## barium hydride (BaH2) in #136
ML-r²SCAN results
electronic dielectric constant: 3.63